{"formula": "cubic MgAl₂O₄ (110) deposited on hexagonal Co (0001), lattice match 2", "xc": "ML-r²SCAN+rVV10", "remark": "this method failed a lab check", "work of separation W_sep [J m-2]": 1.8}